ML estimates

Y5InAl4 [P4/mmm] / ML-r2SCAN meta-GGA / absorption of a small sphere in water (700 to 1350 nm) 2.87 μm²/μm³